Properties predicted by machine learning (not first-principles results):

When BaPdRh4 (Immm) is calculated with ML-r²SCAN, the T_vis of a 10 nm film is 20.4 %.
When cubic In₃₁IrSb₃₂ (P4̄3m) is calculated with ML-r²SCAN+rVV10, the T_vis of a 10 nm film is 30.6 %.
When orthorhombic Zn₄PdCa (Pmma) is calculated with ML-r²SCAN, the T_vis of a 10 nm film is 31.5 %.
We ran ML-r²SCAN on orthorhombic GaSc₃Hf₁₂C₄ (Cmcm) and found that its T_vis of a 10 nm film is 30.5 %.
We ran ML-r²SCAN+rVV10 on trigonal YSc₂S₃ (P3̄m1) and found that its T_vis of a 10 nm film is 78.2 %.
When orthorhombic Ru₄Zr₃As₄ (Immm) is calculated with ML-r²SCAN, the T_vis of a 10 nm film is 20.0 %.
When SrPdLa6 (P4/mmm) is calculated with ML-r²SCAN, the T_vis of a 10 nm film is 27.5 %.
We ran ML-r²SCAN+rVV10 on tetragonal Pd₂Bi₁₆Mg₆YSr₄Ba₃ (I4/mmm) and found that its T_vis of a 10 nm film is 42.4 %.
We ran ML-r²SCAN on orthorhombic ZnIrNb₂ (Pmmm) and found that its T_vis of a 10 nm film is 19.0 %.
We ran ML-r²SCAN on Ba2Ag5Al (I4mm) and found that its T_vis of a 10 nm film is 36.5 %.
When Ta6Ti2Fe3Co2Si3 (P3) is calculated with ML-r²SCAN, the T_vis of a 10 nm film is 16.9 %.
When tetragonal ordered Ni₃In₀.₅Al₀.₅ (P4/mmm) is calculated with ML-r²SCAN, the T_vis of a 10 nm film is 23.0 %.
When Ir6In5 (Immm) is calculated with ML-r²SCAN, the T_vis of a 10 nm film is 27.3 %.
We ran ML-r²SCAN on Zr2MnNi3 (R-3) and found that its T_vis of a 10 nm film is 18.8 %.
When tetragonal Ga₂PdCaGe (I4mm) is calculated with ML-r²SCAN, the T_vis of a 10 nm film is 18.2 %.
We ran ML-r²SCAN on monoclinic Zn₂NiTaHf (C2/m) and found that its T_vis of a 10 nm film is 23.4 %.
We ran ML-r²SCAN on monoclinic NiAl₁₁Er₂Ca₄Ba (P2/m) and found that its T_vis of a 10 nm film is 23.0 %.
When monoclinic Sn₇Fe₆Ga₁₅Sc₇ (P2₁/c) is calculated with ML-r²SCAN, the T_vis of a 10 nm film is 17.7 %.
We ran ML-r²SCAN on orthorhombic CuIr₄ (Immm) and found that its T_vis of a 10 nm film is 10.6 %.
We ran ML-r²SCAN on hexagonal Ga₃NiIr₂La₃ (P6̄2m) and found that its T_vis of a 10 nm film is 22.8 %.
We ran ML-r²SCAN on cubic Pt₄Nb₄Ba₃ (I4̄3m) and found that its T_vis of a 10 nm film is 26.0 %.
We ran ML-r²SCAN on CaAgIn5 (P4/mmm) and found that its T_vis of a 10 nm film is 21.3 %.
We ran ML-r²SCAN on Hf3ZrC4 (Cmmm) and found that its T_vis of a 10 nm film is 33.8 %.
When orthorhombic InPb₂Te (Cmcm) is calculated with ML-r²SCAN, the T_vis of a 10 nm film is 14.3 %.
We ran ML-r²SCAN on orthorhombic Tl₄Au₂LaCa (Amm2) and found that its T_vis of a 10 nm film is 22.7 %.
When triclinic Al₂Ga₄In₃ (P1̄) is calculated with ML-r²SCAN, the T_vis of a 10 nm film is 9.9 %.
When monoclinic Nb₄TaC₃ (C2/m) is calculated with ML-r²SCAN, the T_vis of a 10 nm film is 21.5 %.
When hexagonal GaAgCo (P6̄m2) is calculated with ML-r²SCAN, the T_vis of a 10 nm film is 25.0 %.
We ran ML-r²SCAN on hexagonal Nb₂Ga₆Ni (P6̄m2) and found that its T_vis of a 10 nm film is 17.9 %.
When monoclinic Mn₅O (C2/c) is calculated with ML-r²SCAN, the T_vis of a 10 nm film is 30.3 %.
When orthorhombic Ga₃NbB₂ (Pmm2) is calculated with ML-r²SCAN, the T_vis of a 10 nm film is 16.8 %.
When Sc2Si5 (P4/mbm) is calculated with ML-r²SCAN, the T_vis of a 10 nm film is 17.5 %.